Estimated by a model fitted to DFT

At the ML-predicted r2SCAN+rVV10 level, MnTiO3(01-12) [R-3] covered by Ba5Ta4O15(0001) [P-3m1] shows a work of separation per unit area of 0.82 J/m². According to ML-predicted r2SCAN+rVV10, Pnma Cr3C(011) on Pnma Ir2Si(010) has a work of separation per unit area of 5.12 J/m². According to ML-predicted r2SCAN+rVV10, GeSe(001) [Pnma] covered by AlNbO4(20-1) [C2/m] has a work of separation per unit area of 0.45 J/m². According to ML-predicted r2SCAN+rVV10, LuTaO4(010) [P2/c] covered by RhTe(10-11) [P6_3/mmc] (remark: this method failed a lab check: work of separation) has a work of separation per unit area of 0.67 J/m². At the ML-predicted r2SCAN+rVV10 level, Co(100) [Fm-3m] covered by Mo5Si3(100) [I4/mcm] shows a work of separation per unit area of 4.85 J/m². At the ML-predicted r2SCAN+rVV10 level, Pm-3m TmIn3(110) on Immm CsS(011) (remark: this method failed a lab check: work of separation) shows a work of separation per unit area of 0.67 J/m². According to ML-predicted r2SCAN+rVV10, MoSi2(101) [I4/mmm] covered by CuAl2(110) [I4/mcm] has a work of separation per unit area of 2.96 J/m². According to ML-predicted r2SCAN+rVV10, InGaN2(010) [Pmc2_1] [wurtzite (10-10)] covered by Re(10-10) [P6_3/mmc] (remark: this method failed a lab check: work of separation) has a work of separation per unit area of 2.88 J/m². At the ML-predicted r2SCAN+rVV10 level, Rh(111) on TiSi2(001) (C49 structure) (remark: this method has passed no lab check, and failed one on pairs that react) shows an interface separation energy of 4.92 J/m². At the ML-predicted r2SCAN+rVV10 level, I4/mmm In(101) on Pm-3m TmIn3(100) shows a work of separation per unit area of 1.5 J/m². According to ML-predicted r2SCAN+rVV10, Sr3Sn2O7(100) [Cmcm] covered by PtSn(10-10) [P6_3/mmc] (remark: this method failed a lab check: work of separation) has a work of separation per unit area of 1.21 J/m². According to ML-predicted r2SCAN+rVV10, SrTl(100) [Pm-3m] covered by HfB2(10-11) [P6/mmm] has a work of separation per unit area of 1.92 J/m². At the ML-predicted r2SCAN+rVV10 level, SeO2(100) [P4_2/mbc] covered by TiGa3(112) [I4/mmm] (remark: this method failed a lab check: work of separation) shows a work of separation per unit area of 0.89 J/m². At the ML-predicted r2SCAN+rVV10 level, I4/mmm Ca4As2O(001) on C2/m Al2O3(100) shows a work of separation per unit area of 0.47 J/m². According to ML-predicted r2SCAN+rVV10, CeO2(111) [Fm-3m] covered by Mg4Nb2O9(0001) [P-3c1] has a work of separation per unit area of 0.93 J/m². At the ML-predicted r2SCAN+rVV10 level, Fm-3m LaSe(100) on R-3m CaGa2As2(11-20) (remark: this method failed a lab check: work of separation) shows a work of separation per unit area of 1.17 J/m². At the ML-predicted r2SCAN+rVV10 level, the SiC(11−20) (4H type)–Pb(001) interface (remark: this method failed its lab check) shows an interface separation energy of 1.31 J/m². According to ML-predicted r2SCAN+rVV10, BaMg2As2(10-11) [P-3m1] covered by HfSiS(001) [P4/nmm] (remark: this method failed a lab check: work of separation) has a work of separation per unit area of 0.47 J/m². According to ML-predicted r2SCAN+rVV10, Fm-3m Pt(110) on P63/mmc WSe2(0001) (remark: this method failed a lab check: work of separation) has a work of separation per unit area of 1.49 J/m². According to ML-predicted r2SCAN+rVV10, SrZn2As2(10-11) [P-3m1] covered by CoSn2(100) [I4/mcm] (remark: this method failed a lab check: work of separation) has a work of separation per unit area of 0.75 J/m². According to ML-predicted r2SCAN+rVV10, B6P(01-12) [R-3m] covered by HfIr3(100) [Pm-3m] (remark: this method failed a lab check: work of separation) has a work of separation per unit area of 4.52 J/m². At the ML-predicted r2SCAN+rVV10 level, CaAgAs(10-10) [P-62m] covered by InTaO4(110) [P2/c] shows a work of separation per unit area of 1.47 J/m². At the ML-predicted r2SCAN+rVV10 level, TiSe2(0001) [P-3m1] covered by TiAlN2(110) [P4/mmm] [rock salt (100)] shows a work of separation per unit area of 1.21 J/m². According to ML-predicted r2SCAN+rVV10, CoPt(100) [P4/mmm] covered by SrRuO3(010) [Pnma] has a work of separation per unit area of 3.6 J/m². At the ML-predicted r2SCAN+rVV10 level, BaSnO3(100) [Pm-3m] covered by BaZnO2(01-12) [P3_121] shows a work of separation per unit area of 1.94 J/m². At the ML-predicted r2SCAN+rVV10 level, RbCaF3(110) [Pm-3m] covered by Cu2SnTe3(121) [Imm2] (remark: this method failed a lab check: work of separation) shows a work of separation per unit area of 0.44 J/m². According to ML-predicted r2SCAN+rVV10, Pr(0001) [P6_3/mmc] covered by NiMnSb(111) [F-43m] has a work of separation per unit area of 2.34 J/m². According to ML-predicted r2SCAN+rVV10, P4/mmm FePd(001) on Pm-3m NdCd(110) has a work of separation per unit area of 2.95 J/m². According to ML-predicted r2SCAN+rVV10, CuZn(110) on Ta2O5(111) (B-type pentoxide structure) (remark: this method failed a lab check: a work of adhesion's change between two substrates) has an interface separation energy of 0.66 J/m². According to ML-predicted r2SCAN+rVV10, Li2Se(111) [Fm-3m] covered by Ni(110) [Fm-3m] (remark: this method failed a lab check: work of separation) has a work of separation per unit area of 1.16 J/m². According to ML-predicted r2SCAN+rVV10, CoPt(100) [P4/mmm] covered by HfH2(101) [I4/mmm] has a work of separation per unit area of 3.75 J/m². According to ML-predicted r2SCAN+rVV10, Na2PtO2(001) [Immm] covered by Ti5Si3(10-10) [P6_3/mcm] (remark: this method failed a lab check: work of separation) has a work of separation per unit area of 2.27 J/m².